Crystal  Symmetry  System  Method  Result
tetragonal SrAu2Cl8  I422, no. 97  -  ML-r²SCAN  hole mass (in the ab plane) 3.7 m_e
cubic Mn12AlO20  I23, no. 197  -  ML-r²SCAN  mean interband ε2 from 800 to 2500 nm 5.5
tetragonal Cu2HfO5  I4/mmm, no. 139  -  ML-r2SCAN+U  lead of parallel spins over the best other order -20 meV per magnetic atom
SrOsB2  Pnma  -  ML-r²SCAN  hydrostatic bulk modulus 136 GPa
monoclinic La6Fe2Zn  C2/m, no. 12  -  ML-r²SCAN  resistivity times mean free path along best axis 21.5 ×10⁻¹⁶ Ω m²
orthorhombic Pd2Ga5Mg  Pbam, no. 55  -  ML-r²SCAN  interband ε2 (1.25 eV) 44.1
hexagonal BaAl(BO3)F2  P-62c, no. 190  neutral vacancy on the aluminum sublattice, Al-rich  ML-r²SCAN  change of net moment 2.65 μB
monoclinic BaGd2Si2S8  Cc, no. 9  -  ML-r²SCAN  density 4.04 g/cm³